ML estimates for known or invented materials.

| compound | symmetry | case | functional | remark | result |
|---|---|---|---|---|---|
| SrCaSi | Pnma | interstitial Ca | ML-HSE06 | further charges may be stable | donor level (+/0) above Ev 0.85 eV |
| Sr3CdO4 | Cmmm | - | ML-r2SCAN+rVV10 | - | bulk modulus B 108 GPa |
| Au4Ti3O8 | C222 | - | ML-r2SCAN+U | - | estimated band gap 0.81 eV |
| amorphous As55S45 | - | - | ML-r2SCAN+rVV10 | a learned potential made the glass | density 3.49 g/cm³ |
| Zn0.75Cd0.25Se0.25Te0.75/Al0.1875Ga0.8125Sb on GaSb(001) | - | - | ML-HSE06 + spin-orbit coupling | this method failed a lab check | electron barrier from Zn0.75Cd0.25Se0.25Te0.75 into Al0.1875Ga0.8125Sb 0.01 eV |
| Mg2Ag4Ga | P1 | - | ML-r2SCAN | - | estimated band gap 0.00 eV |
| KY(CO3)2(010) slab | Pmc21 | - | ML-r2SCAN | - | surface energy σ 0.58 J/m² |
| Li2S(111) (Fm-3m) with a Cu3Al(100) (Pmmn) overlayer | - | - | ML-r2SCAN+rVV10 with HSE06 band edges | this method failed a lab check | electron Schottky barrier 2.43 eV |
| CdGa4P4Se | P42/mnm | T = 300 K | ML-r2SCAN | - | lattice thermal conductivity κl in the absence of isotopic disorder 13.4 W/(m·K) |
| LaIrAgF | P4/nmm | - | ML-r2SCAN | - | estimated band gap 0.00 eV |
| SrSn0.25Ti0.75O3/La0.5Y0.5Al0.25Sc0.75O3 on BaTiO3(001) | - | - | an ML model of a dielectric-dependent hybrid + spin-orbit coupling | this method failed a lab check | electron barrier from SrSn0.25Ti0.75O3 into La0.5Y0.5Al0.25Sc0.75O3 2.61 eV |
| P | R-3m | isolated Hf impurity | ML-r2SCAN+rVV10 | - | solution energy relative to the elemental solute -0.61 eV |
| valentinite (Sb2O3) | - | Sn incorporated on the Sb sublattice | ML-DD-RSH-CAM | further charges may be stable | donor level (+/0) above Ev 1.13 eV |
| Ba3SnWO5 | R-3m | - | ML-HSE06+D3 | - | estimated band gap 0.00 eV |
| Nb8Ni7Sn16Pd | P-62m | - | ML-r2SCAN | - | estimated band gap 0.00 eV |
| ZrMoSi | Pnma | - | ML-r2SCAN | - | ΔEf -0.74 eV/atom |